Estimates for ideal, clean interfaces

formula, functional, remark, ideal work of separation (W_sep) [J m-2]
Fm-3m Ni(110) on I4/mcm Hf2Ge(211), ML-estimated r2SCAN+rVV10, -, 3.87
I4/mcm Mo5Ge3(101) on Fm-3m BaF2(110), ML-estimated r2SCAN+rVV10, this method failed a lab check: work of separation, 0.8
monoclinic ScTaO4(110) on tetragonal NiSi3P4(102), ML-estimated r2SCAN+rVV10, -, 0.96
cubic HfN(100) on B2 ThTe(110), ML-estimated r2SCAN+rVV10, -, 1.5